Estimates for ideal, clean interfaces

crystal & method & remark & work of separation per unit area [J/m²] \\
\hline
film of tetragonal Co2B(110) on tetragonal AgLaOS(001) & ML-estimated r²SCAN+rVV10 & this method failed a lab check: work of separation & 2.61 \\
film of cubic YH2(111) on rhombohedral Bi3Se4(0001) & ML-estimated r²SCAN+rVV10 & - & 1.93 \\